# A fitted model's guesses for known or invented materials (not first-principles results)

Calculations on Pm-3m BaNbO3(100) on top of Pnma GdScO3(001) with ML-r2SCAN+rVV10 with HSE06 band edges (remark: this method failed a lab check; 4f levels left out) yield an electron barrier height of 2.5 eV. Calculations on a neutral Rh-site vacancy (VRh) in orthorhombic Ca6Rh2Ag (Immm, no. 71) (rhodium chemical potential at its upper limit) with ML-r²SCAN yield a defect formation enthalpy ΔH_f of 1.0 eV. With ML-r²SCAN, we obtain for orthorhombic LaPd2Hf (Pmmn, no. 59) a plasma frequency ω_p of 3.6 eV. Calculations on interstitial Ta (Ta_i) in monoclinic yttrium tantalate (C2/c, no. 15) with ML-HSE06 (remark: further charges may be stable) yield a (0/-) defect level above the top of the valence band of 4.7 eV. With ML-r2SCAN+rVV10 with HSE06 band edges, we obtain for F-43m GaAs(110) with an Ibam Ba2ZnBi2(011) overlayer a ΔE_v (Ba2ZnBi2 relative to GaAs) of 0.9 eV. With ML-r²SCAN, we obtain for non-crystalline Si0.68Sc0.23Y0.09O1.653N0.124 (remark: a learned potential made the glass) a formation energy per atom of -3.0 eV/atom. With ML-r²SCAN, we obtain for a-HfSiO4 with a crystalline TiN overlayer (remark: a learned potential made the glass) a work of adhesion W_ad for rigid separation of 1.1 J m-2. With ML-r2SCAN+rVV10 with HSE06 band edges, we obtain for Pnma SrCaSi(001) with a Cmcm YBO3(100) overlayer a ΔE_v (YBO3 relative to SrCaSi) of -4.7 eV.